amorphous Ga15.8Si13Ba10.7O60.5 by ML-DFT-r2SCAN (remark: a learned potential made the glass) -> static dielectric constant 10
ZrNbWN5 in Pmmn by ML-DFT-r2SCAN -> static dielectric constant 32
Zn0.9375Cd0.0625Se/AlAs on GaAs(001) by ML-HSE06 with spin–orbit coupling (remark: this method failed a lab check) -> electron barrier from the first layer into the second 0.2 eV
amorphous antimony-selenium-sulfur (38 at.% Sb, 36 at.% Se and 26 at.% S) by ML-r²SCAN with HSE06's shift (remark: a learned potential made the glass; this method failed a lab check) -> estimated Tauc gap 1.5 eV
amorphous Y0.7Ti0.3O1.65 on GaN by ML-r²SCAN with hybrid band edges (remark: a learned potential made the glass; this method failed a lab check) -> electron barrier 1.3 eV
Sr2Sn (100) [Pnma]/Sr3Ti2O7 (001) [I4/mmm] by ML-r²SCAN+rVV10 with HSE06 band edges -> valence offset (film less substrate) 3.4 eV
Ga3P in No. 86 by ML-DFT-PBEsol -> phonon-limited resistivity at 300 K 58 μΩ cm
GeAs2Se4 in No. 166, Ni_{i} by an ML model of the study of a defect (r²SCAN+rVV10, against HSE06's band edges) (remark: further charges may be stable) -> defect's formation energy in mid-gap, under the growth that favours it 1.0 eV
BaNiSnO6 in No. 149 by ML-r²SCAN+U -> static dielectric constant 13
single-layer SnS2 supported on Td-WTe2 by ML-r²SCAN+rVV10 with HSE06 band edges (remark: this method failed a lab check) -> electron barrier 0.3 eV
P213 RuGe(110) on Fm-3m BaF2(111) by ML-r²SCAN+rVV10 with HSE06 band edges -> valence offset (film less substrate) 5.1 eV
junction between ZnTe and Mg0.875Zn0.125Se on InP(001) by ML-HSE06 with spin–orbit coupling (remark: this method failed a lab check) -> hole barrier from the first layer into the second 1.8 eV
Ba2Rh4ZnAs3 in P-4m2 by ML-DFT-r2SCAN -> plasma frequency 3.2 eV
single-layer TiS3 supported on ZrC (100) by ML-r²SCAN+rVV10 -> unrelaxed work of separation 0.7 J/m²
NbNi2Ir in Cmmm by ML-DFT-r2SCAN -> shear modulus 116 GPa
ZrS (001) [P4/nmm] on SmSI (0001) [R-3m] by ML-r²SCAN+rVV10 (remark: this method failed a lab check) -> work of separation 0.3 J/m²
SrYInO4 in Cmcm by ML-DD-r²SCANH with spin-orbit coupling -> estimated band gap 4.8 eV
(10-10)-oriented Sr24Hf5TiO36 surface in No. 147, from the bulk band edges by ML-DFT-HSE06 -> ionization energy 4.4 eV
Sr3AgBi3 in No. 12 by ML-r²SCAN+rVV10 -> plasma frequency 1.2 eV
(120)-oriented Ti2CO surface in No. 80 by ML-RPBE -> adsorption energy of N by RPBE -0.5 eV
amorphous P14.8Ti10.2Zr3.4Si2.5O69.1 by ML-DFT-r2SCAN (remark: a learned potential made the glass) -> static dielectric constant 11
Hf4Bi2SeS3 in No. 164 by ML-r²SCAN+rVV10 -> bulk modulus 59 GPa
ZnGa2GeN4 in No. 121, Li_{Zn} by ML-DFT-HSE06 (remark: further charges may be stable) -> transition level above valence band (+1/0) 0.0 eV
Er5Si3–O-terminated diamond (111) interface by ML-r²SCAN with HSE06 band edges (remark: this method failed a lab check; 4f levels left out) -> electron barrier 3.8 eV
In0.3125Al0.3125Ga0.375As/MgS0.625Te0.375 on ZnTe(001) by ML-HSE06 with spin–orbit coupling (remark: this method failed a lab check) -> electron barrier from the first layer into the second 1.0 eV
Ca3Co2In3 in No. 189 by ML-DFT-r2SCAN -> plasma frequency 3.3 eV
LiBiCl4 in No. 74, at 300 K by ML-r²SCAN+U -> isotopically pure lattice thermal conductivity 1.0 W/(m K)
Sc5WSe6S4 in R-3m by ML-DFT-r2SCAN -> estimated band gap 0.0 eV
Fr2TiP2 in No. 72 by ML-DFT-HSE06 -> estimated band gap 1.0 eV
Sr8Ag3N in No. 21 by ML-DFT-r2SCAN -> plasma frequency 2.0 eV
Ag3Sr/a-ZrO2 interface, with 4.5 interfacial O atoms per nm² by ML-DFT-r2SCAN (remark: a learned potential made the glass) -> unrelaxed work of separation 3.0 J/m²
single-layer h-BN supported on Ag (111) by ML-r²SCAN+rVV10 with HSE06 band edges (remark: this method failed a lab check) -> electron barrier 2.7 eV